A fitted model's guesses (not simulated directly):

Within ML-r2SCAN+U, HgMoO₈S₂ in #148 (remark: without LO-TO splitting) is found to have a highest Γ-point phonon frequency of 1219 cm-1.